# Approximate values from a learned model for possibly hypothetical materials (not first-principles results)

[ML-DFT (r2SCAN)] Ag3 Ba3 F18 Li2 Pd1 [P21]: K/μ = 2.51
[ML-r2SCAN shifted to the HSE06 gap] Mg1 O6 Ra1 Si2 [R-3m]: refractive index n (λ → ∞) = 1.70
[ML-DFT (r2SCAN)] Ca2Sc2Al4ZnSn [P-4m2]: imaginary part of the interband dielectric function at 5 eV = 7.18
[ML-DFT (r2SCAN)] Co2 K3 Nb3 O12 [P31m]: vib. free energy (200 K) = 49.4 meV/atom
[ML-r2SCAN+rVV10] C16 F18 O6 [P-1]: estimated smallest direct gap = 2.86 eV
[ML-r2SCAN with HSE06's shift] a-Si0.58W0.3Nb0.12O2.36 (remark: a learned potential made the glass; this method failed a lab check): n (λ = 633 nm) = 1.677
[ML-DFT (r2SCAN)] Cd2 O3 Pb1 [Imm2], calculated at 300 K: median mean free path of heat carriers = 13.7 nm
[ML-DFT (r2SCAN)] B4 Fr3 Na9 O14 Si1 [P1]: V/N = 14.5 A^3/atom